* hexagonal Sc₅P₃ (No. 193): ML-DFT-r2SCAN energy of the lowest-lying plasmon 17.5 eV
* MgIn4Bi2 (Cmmm): ML-r2SCAN+rVV10 energy of the lowest-lying plasmon 11.5 eV
* rhombohedral PtBiBa₆ (No. 148): ML-DFT-r2SCAN energy of the lowest-lying plasmon 6.8 eV
* cubic OsPa (No. 221): ML-DFT-r2SCAN energy of the lowest-lying plasmon 13.9 eV
* orthorhombic La₃Pt₃Sc₂ (No. 47): ML-DFT-r2SCAN energy of the lowest-lying plasmon 11.5 eV
* tetragonal AlGa₂Ru₃ (No. 123): ML-DFT-r2SCAN energy of the lowest-lying plasmon 10.1 eV
* orthorhombic Zn₂Sr₂Si₃ (No. 63): ML-DFT-r2SCAN energy of the lowest-lying plasmon 13.2 eV
* hexagonal La₂YN₆Zn₉ (No. 191): ML-DFT-r2SCAN energy of the lowest-lying plasmon 10.3 eV
* tetragonal Sn₃Rh₄MgDy₂ (No. 115): ML-DFT-r2SCAN energy of the lowest-lying plasmon 14.2 eV
* La8Bi3AsTe4 (R-3m): ML-r2SCAN+rVV10 energy of the lowest-lying plasmon 0.9 eV
* tetragonal FeLaSrB₁₀ (No. 139): ML-DFT-r2SCAN energy of the lowest-lying plasmon 17.2 eV
* tetragonal Zn₉Au₂Ca (No. 141): ML-DFT-r2SCAN energy of the lowest-lying plasmon 11.5 eV
* monoclinic Nb₄CN (No. 10): ML-DFT-r2SCAN energy of the lowest-lying plasmon 20.0 eV
* tetragonal Ru₂SrSi₂ (No. 139): ML-DFT-r2SCAN energy of the lowest-lying plasmon 16.0 eV
* cubic V₂ZnSe₄ (No. 227): ML-r2SCAN+rVV10 energy of the lowest-lying plasmon 18.9 eV
* tetragonal SnHfN₂ (No. 141): ML-DFT-r2SCAN energy of the lowest-lying plasmon 12.8 eV